Estimates for ideal, clean interfaces

Task: estimate the ML-predicted r2SCAN+rVV10 result for Ra(100) (Im-3m) with a ZrTe2(0001) (P-3m1) overlayer.
Answer: W_sep 1 J/m²

Q: What does ML-predicted r2SCAN+rVV10 give for SrF2(110) (Fm-3m) with a Na(100) (Im-3m) overlayer (remark: this method failed a lab check: work of separation)?
A: The W_sep is 0.4 J/m².

Task: estimate the ML-predicted r2SCAN+rVV10 result for Pm-3m SrTl(111) on Fd-3m LaPt2(111).
Answer: W_sep 2.2 J/m²

Task: estimate the ML-predicted r2SCAN+rVV10 result for R-3m GeSb2Te4(0001) on Fm-3m ZrO2(110).
Answer: W_sep 0.4 J/m²